ML estimates for materials that may not exist (not calculations).

Compound, Symmetry, Case, Functional, Remark, Result
Mg6Pd2Ga, "Immm, No. 71", -, ML-r²SCAN, -, predicted E_gap 0.00 eV
Sr4AlTi3Si4O19F, P-1, -, ML-r²SCAN, -, CBM effective mass 2.59 m0
CsVO3, Pbcm, (120) surface, ML-r²SCAN, -, ionization energy 6.65 eV
a-Ga23.1Ba12.9La8.4O46.7N8.9, -, -, ML-r²SCAN+rVV10, a learned potential made the glass, dens. 5.50 g cm⁻³
Cd3(BO3)2(1 1 0) slab, "I-4, No. 82", -, ML-r²SCAN+U+rVV10, -, ionization energy 6.37 eV
Mn3IrSe6(11-20) slab, "R-3, No. 148", -, ML-r²SCAN, -, surface energy σ 0.48 J m⁻²
Sc2Ge2O7, "C2/m, No. 12", -, ML-r²SCAN, -, shear modulus of elasticity 61 GPa
La2GdSbPO9, "P-31c, No. 163", "neutral P vacancy, P-rich", ML-r²SCAN, -, defect formation energy 5.94 eV
Zr5SrSn3, P63/mcm, -, ML-r²SCAN, without LO-TO splitting, top zone-centre optical mode 228 cm^-1
TaVP2, "Pmn2_1, No. 31", -, ML-r²SCAN, -, bulk modulus K 184 GPa
Pt3Zn/ZnO(10-10) Schottky contact, -, -, ML-r²SCAN with HSE06 band edges, this method failed a lab check, φBn 0.32 eV
a-Mg16.5Ga14Zr10.7O58.8, -, -, ML-r²SCAN with HSE06's shift, a learned potential made the glass; this method failed a lab check, predicted Tauc gap energy ET 4.81 eV
Na3AlTe3, "P2_1/c, No. 14", -, "ML-HSE06 with spin-orbit coupling where it matters, averaged at 300 K, over all directions", -, average hole effective mass (HSE06) 1.26 m0
Au(001) on a Bi2O3(−101) (bismite type) substrate, -, -, ML-r²SCAN+rVV10, this method failed a lab check, W_sep 0.71 J m⁻²
Sr4Ga6CoAg7, "P6_3/mmc, No. 194", -, ML-r²SCAN, -, shear modulus of elasticity 25.6 GPa
Bi3Lu electrode on ZrO2, -, -, ML-r²SCAN, a learned potential made the glass, W_sep (unrelaxed) 1.48 J m⁻²
ordered Zn0.8Cd0.2Se, "P3m1, No. 156", -, ML-HSE, -, predicted E_gap 1.92 eV
Al0.125Ga0.875As/In0.5Al0.5P on GaP(001), -, -, ML-HSE06 + spin-orbit coupling, this method failed a lab check, valence band step from In0.5Al0.5P to Al0.125Ga0.875As 0.75 eV
Mg2Ta16ZnAg2Au, "Cmce, No. 64", -, "ML-r²SCAN, quasi-harmonic to first order", -, r2SCAN-calculated average linear thermal expansivity at room temperature 7.9 10⁻⁶/K
BaAgB9O15, "R3c, No. 161", -, ML-r²SCAN, -, bulk modulus K 42.6 GPa
double perovskite Ba2InNbO6, -, -, "ML-HSE06 with spin-orbit coupling where it matters, over all directions", -, CBM effective mass 2.46 m0
Sr2P2O7(1 1 0) slab, "C2/m, No. 12", from the bulk band edges, ML-r²SCAN, -, ionization energy 6.03 eV
Ga4NiSe7, "Pc, No. 7", -, ML-r²SCAN, -, shear modulus of elasticity 20.7 GPa
ZrPtGe(001) [Pnma]/ScAlN2(110) [Pmc2_1] [wurtzite (10-10)] interface, -, -, ML-r²SCAN+rVV10 with HSE06 band edges, this method failed a lab check, φBn 1.94 eV